Q: What does ML-DFT (r2SCAN) give for ZnS(110) covered by Pb?
A: The interface energy is 0.45 J/m².

Q: What does ML-DFT (r2SCAN) give for NbB on AlP(110)?
A: The interface energy is 1.65 J/m².

Q: What does ML-DFT (r2SCAN) give for 4H-SiC(0001) covered by ErSi?
A: The interface energy is 2.03 J/m².

Q: What does ML-DFT (r2SCAN) give for GaN(10-10) covered by ZrRh3?
A: The interface energy is 1.35 J/m².